CaAu4ZnGa2 (No. 166)
functional: ML-r²SCAN
worst-axis resistivity scaling figure of merit ρ0 × λ: 29.2 ×10⁻¹⁶ Ω m²

CaMg3Mo2 (No. 123)
functional: ML-r²SCAN
worst-axis resistivity scaling figure of merit ρ0 × λ: 34.4 ×10⁻¹⁶ Ω m²

Sc3RhGa2AlSn2 (No. 38)
functional: ML-r²SCAN
worst-axis resistivity scaling figure of merit ρ0 × λ: 33.8 ×10⁻¹⁶ Ω m²

CaLa4Ir2 (Ima2)
functional: ML-r²SCAN
worst-axis resistivity scaling figure of merit ρ0 × λ: 44.1 ×10⁻¹⁶ Ω m²

CaLa3AlSn2 (No. 129)
functional: ML-r²SCAN
worst-axis resistivity scaling figure of merit ρ0 × λ: 134 ×10⁻¹⁶ Ω m²

Ni5RuZn6 (No. 65)
functional: ML-r²SCAN
worst-axis resistivity scaling figure of merit ρ0 × λ: 16.7 ×10⁻¹⁶ Ω m²

La2RhIr3P4 (P-4m2)
functional: ML-r²SCAN
worst-axis resistivity scaling figure of merit ρ0 × λ: 42.0 ×10⁻¹⁶ Ω m²

Ba2PdAu3In4 (No. 115)
functional: ML-r²SCAN
worst-axis resistivity scaling figure of merit ρ0 × λ: 33.0 ×10⁻¹⁶ Ω m²

V4InN2S (No. 187)
functional: ML-r²SCAN
worst-axis resistivity scaling figure of merit ρ0 × λ: 51 ×10⁻¹⁶ Ω m²

Y3O2Br (Pnma)
functional: ML-r²SCAN
worst-axis resistivity scaling figure of merit ρ0 × λ: 141 ×10⁻¹⁶ Ω m²

La6Zr5Mn3Zn12Ru (No. 146)
functional: ML-r²SCAN
worst-axis resistivity scaling figure of merit ρ0 × λ: 56 ×10⁻¹⁶ Ω m²

Mg3ScZn2Au12 (No. 12)
functional: ML-r²SCAN
worst-axis resistivity scaling figure of merit ρ0 × λ: 18.0 ×10⁻¹⁶ Ω m²